Estimates from a network trained on simulations:

Ca₂Pd₃Al₉ (#15)
functional: ML-r²SCAN
plasma energy ħω_p: 3.0 eV

rhombohedral BaNiF₆(112̄0) deposited on trigonal CaMg₂Sb₂(0001)
functional: ML-r2SCAN+rVV10
remark: this method failed a lab check
W_sep: 2.3 J/m^2

amorphous Se₅₂S₄₈
functional: ML-r2SCAN+rVV10
remark: a learned potential made the glass
density ρ: 3.2 g/cm^3

amorphous Mg48Al28Si24 oxide
functional: an ML model of a learned potential
density ρ: 2.8 g/cm^3